Estimated by a model fitted to DFT

With estimated r²SCAN+rVV10, we obtain for a Ga (010) coating on trigonal boria-structured B2O3 (01−11) (remark: this method failed a lab check: a work of adhesion's change between two substrates) an ideal work of separation of 0.19 J m-2.
Calculations on a Cu3Au (111) coating on tugarinovite-structured MoO2 (−101) with estimated r²SCAN+rVV10 (remark: this method has passed no lab check, and failed one on pairs that react) yield an ideal work of separation of 1.24 J m-2.
With estimated r²SCAN+rVV10, we obtain for Li (110) [Im-3m]/Ti3O (10-10) [P-31c] an ideal work of separation of 1.79 J m-2.
With estimated r²SCAN+rVV10, we obtain for P63/mmc Be(0001) on I-42d AgInTe2(110) (remark: this method failed a lab check: work of separation) an ideal work of separation of 0.78 J m-2.
Calculations on I-42d CuGaSe2(103) on I-42m Ag2ZnSnS4(103) with estimated r²SCAN+rVV10 yield an ideal work of separation of 1.39 J m-2.
Calculations on Ru4Si3 (010) [Pnma]/SrCO3 (001) [Pnma] with estimated r²SCAN+rVV10 (remark: this method failed a lab check: work of separation) yield an ideal work of separation of 0.52 J m-2.
With estimated r²SCAN+rVV10, we obtain for a Tl (0001) coating on scheelite-structured CaMoO4 (112) (remark: this method failed a lab check: a work of adhesion's change between two substrates) an ideal work of separation of 0.43 J m-2.
Calculations on RuAl (110) [Pm-3m]/Tl (10-11) [P6_3/mmc] with estimated r²SCAN+rVV10 yield an ideal work of separation of 2.08 J m-2.
With estimated r²SCAN+rVV10, we obtain for LaPd3 (110) [Pm-3m]/Sc2S3 (001) [Fddd] (remark: this method failed a lab check: work of separation) an ideal work of separation of 1.74 J m-2.
With estimated r²SCAN+rVV10, we obtain for LaRu2 (111) [Fd-3m]/RbBr (110) [Fm-3m] (remark: this method failed a lab check: work of separation) an ideal work of separation of 0.55 J m-2.
With estimated r²SCAN+rVV10, we obtain for Pm-3m YPd3(110) on P6/mmm LaCu2(10-11) an ideal work of separation of 3.32 J m-2.
Calculations on RbO (001) [Immm]/KZnF3 (100) [Pm-3m] with estimated r²SCAN+rVV10 yield an ideal work of separation of 0.44 J m-2.
Calculations on Im-3m W(111) on I4/mmm TaNi2(112) with estimated r²SCAN+rVV10 yield an ideal work of separation of 5.21 J m-2.
Calculations on HoTl (110) [Pm-3m]/DyCl3 (001) [Cmcm] with estimated r²SCAN+rVV10 (remark: this method failed a lab check: work of separation) yield an ideal work of separation of 1.02 J m-2.
With estimated r²SCAN+rVV10, we obtain for GaAs (100) [F-43m]/GaP (110) [F-43m] an ideal work of separation of 1.49 J m-2.
With estimated r²SCAN+rVV10, we obtain for Y5Ge3 (0001) [P6_3/mcm]/Nb2AlC (0001) [P6_3/mmc] an ideal work of separation of 3.56 J m-2.